AlN (101̄0) covered by Sc₅Si₃ was studied in ML-r2SCAN meta-GGA, where its interfacial energy σ equals 1.5 J/m².
Si (110) covered by PdSn, with interfacial Zn was studied in ML-r2SCAN meta-GGA, where its interfacial energy σ equals 0.8 J/m².